Surrogate-model predictions

When Nb migration by the interstitial mechanism in ZrO2 (P21/c) (monoclinic, charge +5) is calculated with ML-estimated r2SCAN meta-GGA, the migration barrier is 2.16 eV.
We ran surrogate r2SCAN meta-GGA on vacancy-assisted diffusion of substitutional Cl on Si sites in 3C-SiC (q = 0) and found that its migration barrier is 4.5 eV.